Calculated results with some random noise added

At the approximate HSE06 level, the Sc_Hf-F_i pair in monoclinic HfO2 (remark: Sc_Hf–F_i(0) can rearrange into a lower defect; the host may rearrange around Sc_Hf–F_i(0); Sc_Hf–F_i can rearrange into a lower defect; the host may rearrange around F_i(0); F_i can rearrange into a lower defect) shows a E_B (neutral) of 1.38 eV.